A fitted model's guesses for real and hypothetical materials (not first-principles results).

Formula & Symmetry & Case & Method & IP [eV] \\
\hline
silver aluminate (AgAlO$_2$) & No. 194 & (11-21) facet, from the bulk band edges & ML-HSE06 & 5.50 \\
manganese orthosilicate (Mn$_2$SiO$_4$) & No. 70 & (001) facet, from the bulk band edges & ML-HSE06 & 6.53 \\
SbTe$_2$(201) slab & No. 12 & from the bulk band edges & ML-r²SCAN+rVV10 & 4.88 \\
RbGaCoF6 & P312 & (11-20) surface, from the bulk band edges & ML-HSE06 & 7.51 \\